ML-r2SCAN with hybrid band edges predicts that the Ta₀.₉Sc₀.₁O₁.₅/GaAs insulator-semiconductor interface (remark: a learned potential made the glass; this method failed a lab check) has a ΔE_c (Ta₀.₉Sc₀.₁O₁.₅ relative to GaAs) of 1.25 eV.

ML-r2SCAN meta-GGA predicts that PbTm₂S₄ (Pnma, no. 62) has a hole effective mass m_p* of 1.41 m0.